Calculated results with some random noise added

Crystal & Space group & System & Functional & Remark & Result \\
\hline
h-boron nitride & P6$_{3}$/mmc, no. 194 & oxygen–vacancy defect pair (ON–VB) & approximate HSE06 & v_B can rearrange into a lower defect & pairing energy (positive if bound) for neutral defects 6.19 eV \\
GaN (gallium nitride) & - & carbon–iron defect pair (CGa–FeGa) & approximate HSE06 & - & pairing energy (positive if bound) for ($\mathrm{C_{Ga}}$-$\mathrm{Fe_{Ga}}$)$^{0}$ from $\mathrm{C_{Ga}}^{1+}$ + $\mathrm{Fe_{Ga}}^{1-}$ 0.86 eV \\
monoclinic zirconia & P2$_{1}$/c, no. 14 & yttrium–hydrogen defect pair ($\mathrm{Y_{Zr}}$–$\mathrm{H_{i}}$) & approximate HSE06 & - & pairing energy (positive if bound) for ($\mathrm{Y_{Zr}}$-$\mathrm{H_{i}}$)$^{1+}$ from $\mathrm{Y_{Zr}}^{0}$ + $\mathrm{H_{i}}^{1+}$ 0.27 eV \\
alpha-alumina & - & hafnium–vacancy defect pair (HfAl–VAl) & approximate HSE06 & v_Al can rearrange into a lower defect & pairing energy (positive if bound) for ($\mathrm{Hf_{Al}}$-$\mathrm{V_{Al}}$)$^{1+}$ from $\mathrm{Hf_{Al}}^{1+}$ + $\mathrm{V_{Al}}^{0}$ 0.81 eV \\
beta-Ga2O3 & C2/m & F on O's site next to Hf on Ga's site & approximate HSE06 & - & pairing energy (positive if bound) for neutral defects -0.36 eV \\
HfO2 & Pca21 & Si on Hf's site next to Ta on Hf's site & approximate HSE06 & - & pairing energy (positive if bound) for ($\mathrm{Si_{Hf}}$-$\mathrm{Ta_{Hf}}$)$^{1+}$ from $\mathrm{Si_{Hf}}^{0}$ + $\mathrm{Ta_{Hf}}^{1+}$ 0.22 eV \\
4H-silicon carbide & - & magnesium–scandium defect pair (MgSi–ScSi) & approximate HSE06 & - & pairing energy (positive if bound) for neutral defects 0.2 eV \\
Si (silicon) & - & gold–sulfur defect pair (AuSi–SSi) & approximate HSE06 & - & pairing energy (positive if bound) for neutral defects 2.19 eV \\
Si3N4 & P63/m & S migration by the interstitial mechanism, β-phase, charge 0 & approximate r2SCAN & - & migration energy (E$_{m}$) parallel to [0 0 1] 0.82 eV \\